# Surrogate-model predictions (not first-principles results)

Calculations on the (100) surface of Zn2AsCl (space group I-42d) with ML-r²SCAN+rVV10 yield an E<sub>surf</sub> of 0.51 J/m^2.

Calculations on CeGeCl6 (space group C2/m) with ML-r²SCAN+rVV10 yield a m<sub>h</sub> of 1.06 mₑ.

Calculations on the (311) facet of Cr<sub>2</sub>VZr (space group No. 225) with ML-r²SCAN yield an E<sub>surf</sub> of 1.78 J/m^2.

Calculations on a rhombohedral GeTe(11-20)/cubic SrS(100) junction with ML-r²SCAN+rVV10 (remark: this method failed a lab check) yield a work per unit area to separate the interface into two free surfaces of 0.41 J/m^2.

Calculations on Rh<sub>3</sub>Bi<sub>2</sub>Zn<sub>4</sub>VY<sub>2</sub> (space group No. 161) with ML-r²SCAN, quasi-harmonic to first order yield an average linear CTE at room temperature (r2SCAN) of 11.9 ppm/°C.

With ML-r²SCAN, we obtain for Sn<sub>4</sub>Cu<sub>3</sub>TiCa<sub>2</sub> (space group No. 1) a plasma frequency of 2.68 eV.

With ML-r²SCAN, we obtain for RhNi<sub>2</sub>CoTi<sub>4</sub> (space group No. 82) a predicted band gap of 0.00 eV.

With an ML model of the study of a defect (r²SCAN, against HSE06's band edges), we obtain for a N interstitial in CaF<sub>2</sub> (calcium fluoride) (space group No. 62) (remark: further charges may be stable) a ΔH<sub>f</sub> of the defect at E<sub>F</sub> = E<sub>VBM</sub> + E<sub>g</sub>/2 in its most favorable growth limit of 6.38 eV.